Estimated by a model fitted to DFT

Crystal, Symmetry, Case, Functional, Result
diamond-cubic Ge, Fd-3m, Sb on Ge's site next to Ti on Ge's site, surrogate HSE06, E_b for (Sb_Ge-Ti_Ge) (q = +1) from Sb_Ge (q = +1) + Ti_Ge (q = 0) (positive means attraction) 0.13 eV
ferroelectric orthorhombic hafnium oxide, -, (Sr_Hf + F_i) complex, ML-estimated HSE06, E_b for (Sr_Hf-F_i) (q = -1) from Sr_Hf (q = 0) + F_i (q = -1) (positive means attraction) 1.84 eV
α-quartz germanium dioxide, -, (C_Ge + Na_Ge) complex, ML-HSE06, E_b for neutral pair from neutral constituents (positive means attraction) 1.7 eV
cuprite cuprous oxide, -, (I_O + H_i) complex, ML-estimated HSE06, E_b for neutral pair from neutral constituents (positive means attraction) 0.89 eV